Compound	Space group	System	Method	Remark	Result
SiGe (Ge content 21.875%)/In0.3125Ga0.6875As0.125P0.875 heterojunction, (001) orientation, at the in-plane lattice constant of GaP	-	-	ML-HSE06+SOC	this method failed a lab check	hole barrier from the first layer into the second 0.16 eV
Sn2InI5	I4/mcm	(103) surface	ML-r²SCAN+rVV10	-	surface energy 0.21 J/m2
tetragonal ZnPdO2	#131	samarium atom occupying a palladium lattice site	ML-r²SCAN with HSE06 band edges	further charges may be stable; 4f levels left out	transition level above valence band (0/-1) 1.84 eV
HfZrAl2C2P2	R-3m	-	ML-r²SCAN	-	estimated band gap 0.00 eV
Ba3Ta2O8	R-3m	(01-15) surface	an ML model of the study of adsorption in HSE06 (starting from r²SCAN's structures)	-	adsorption energy of CO by HSE06 -0.27 eV
Sr6ScIn(BO3)6	R-3	(10-10) surface	ML-r²SCAN	-	surface energy 1.11 J/m2
Mg3MoN4	Pmn2_1	antisite Mo on the N sublattice (Mo(N))	ML-HSE06	further charges may be stable	transition level above valence band (0/-1) 3.56 eV
yttrium oxysulfide (Y2O2S)	P-3m1	Mg dopant on an Y site (Mg(Y))	ML-HSE06	further charges may be stable	transition level above valence band (0/-1) 0.41 eV
SiGe (Ge content 25%)/InP heterojunction, (001) orientation, at the in-plane lattice constant of Al0.4375Ga0.5625As	-	-	ML-HSE06+SOC	this method failed a lab check	electron barrier from the first layer into the second 0.27 eV
Ca2PbZr3O9	Pnma	-	ML-r²SCANh	-	static dielectric constant 50.4
Rb4Ta2GeBr3O5	C2/m	-	ML-r²SCAN+rVV10	-	formation energy -2.14 eV/atom
LuTa3O9	P2_1/m	(11-2) surface, from the bulk band edges	ML-r²SCAN	-	ionization energy 7.77 eV
MgInAg3Pt3Au16	P2/m	-	ML-r²SCAN	-	shear modulus 30.0 GPa
Tb3CuSnS7	P6_3	Ni dopant on a Sn site (Ni(Sn))	ML-r²SCAN with HSE06 band edges	further charges may be stable; 4f levels left out	transition level above valence band (0/-1) 0.64 eV
ordered In1.5Ga0.5O3	R3	-	ML-r²SCAN	-	shear modulus 73 GPa
zinc diarsenide (ZnAs2)	P4_32_12	O dopant on an As site (O(As))	ML-HSE06	further charges may be stable	transition level above valence band (+1/0) 0.75 eV
Ni2IrO5	Pc	neutral Ir vacancy (V(Ir)), Ir-rich conditions	ML-r²SCAN+U	-	formation energy 5.48 eV
Sr2MnUO6	Fm-3m	(211) surface, from the bulk band edges	ML-r²SCAN+U	-	ionization energy 4.17 eV
Zr3Ge2BiP4	Pa-3	-	ML-r²SCAN	-	phonon-limited resistivity at 300 K 31.4 μΩ cm
amorphous Ge52P5Se39S4	-	-	ML-r²SCAN+rVV10	a learned potential made the glass	density 4.66 g/cm³
TiC(100)–monolayer SnSe2 interface	-	-	ML-r²SCAN+rVV10	-	unrelaxed work of separation 0.62 J/m²
Ca2CdBeTi4O12	Pmmn	-	ML-r²SCANh	-	electronic permittivity 4.71
Hf2Ni2InBi	I-42d	(001) surface, from the bulk band edges	ML-r²SCAN+rVV10	-	ionization energy 4.22 eV
CrTiNbO6	P-42_1m	-	ML-r²SCAN and HSE06	-	electronic permittivity 5.62
NaCuTiS3	Pnma	Al dopant on a Ti site (Al(Ti))	ML-r²SCAN with HSE06 band edges	further charges may be stable	transition level above valence band (0/-1) 0.12 eV
amorphous Sb26Ag10Te64	-	-	ML-r²SCAN+rVV10	a learned potential made the glass	formation energy 0.03 eV/atom
Rb3BrCl2	Immm	-	ML-r²SCAN+rVV10	-	mean electron effective mass 0.42 m_e
TaScO4	P2_1/c	Ti dopant on a Ta site (Ti(Ta))	ML-HSE06	further charges may be stable	transition level above valence band (+1/0) 0.55 eV
ThPt2Ge2	P4/nmm	(001) surface	ML-r²SCAN	-	surface energy 1.47 J/m2
ZrSe2	P-3m1	Nb on Zr's site	ML-HSE06	further charges may be stable	transition level above valence band (0/-1) 0.81 eV
Y3ScP4	R-3m	-	ML-r²SCAN	-	estimated band gap 0.00 eV
LiSbF6	R-3	interstitial H	ML-HSE06	further charges may be stable	transition level above valence band (0/-1) 6.21 eV